# Approximate values from a learned model for materials that may not exist (not first-principles results)

Task: estimate the ML-r2SCAN with HSE06 band edges result for the InGaP2(001)/Nb3Rh interface (remark: this method failed a lab check).
Answer: Φ_Bn 0.8 eV

Q: What does ML-DD-RSH-CAM give for F on O's site in CaZrV2O8 [I-4m2] (remark: further charges may be stable)?
A: The (1+/0) thermodynamic transition level above the valence band edge is 3.2 eV.

Q: What does ML-DFT-r2SCAN give for the (11-1) surface of Ag2CdGeTeS3 [Cm]?
A: The ionization energy is 5.6 eV.

Q: What does ML-DFT-HSE06 give for an AlBMnO5(001) slab [P-1] (from the bulk band edges)?
A: The ionization energy is 8.8 eV.

Q: What does ML-r2SCAN+rVV10 give for Mg3GeSe4 [I-42m]?
A: The conduction-band effective mass is 0.6 mₑ.

Task: estimate the ML-GW (G₀W₀@HSE06) result for Cl4GaTe3 [P1].
Answer: estimated band gap 2.3 eV

Q: What does ML-r2SCAN+rVV10 give for amorphous W89Al11 oxynitride with 27% N (remark: a learned potential made the glass)?
A: The Young's modulus E is 73 GPa.

Task: estimate the ML-r2SCAN+rVV10 result for HoNaSeTe3Th [P2_1/c].
Answer: G-modulus 18 GPa

Q: What does ML-r2SCAN+rVV10 with HSE06 band edges give for the ML ZrSe2/TiN(100) interface (remark: this method failed a lab check)?
A: The Φ_Bn is 0.2 eV.

Q: What does ML-r2SCAN with HSE06 band edges give for the H_i defect in CrLa2O6 [C2/c] (in the growth environment that most promotes this defect) (remark: further charges may be stable)?
A: The formation energy for E_F in the middle of the band gap is 0.0 eV.

Task: estimate the ML-DFT-r2SCAN result for Au3HP4Si4 [Fmmm] (calculated at 300 K).
Answer: lattice contribution to thermal conductivity in the isotopically pure limit 2.4 W m⁻¹ K⁻¹

Task: estimate the ML-PBE0 result for F6Fr3Rh [P4_2/n].
Answer: estimated band gap 5.2 eV

Task: estimate the ML-DFT-r2SCAN result for LaPaTe4 [R-3m].
Answer: Tr(κ_L)/3 of the isotopically pure material at 300 K (BTE, r2SCAN functional) 2.6 W m⁻¹ K⁻¹

Q: What does ML-r2SCAN+rVV10 give for amorphous Si22.1B7.1Al6.4O64.4 (remark: a learned potential made the glass)?
A: The mass density is 2.2 g cm⁻³.

Q: What does ML-DFT-r2SCAN give for K2NaAu2 [P42/mnm]?
A: The plasma energy is 2.4 eV.

Q: What does an ML model of the study of adsorption in HSE06+D4 (starting from r2SCAN's structures) give for the (001) surface of CsCePdTe3 [Cmcm]?
A: The HSE06-D4 adsorption energy of OH is 0.3 eV.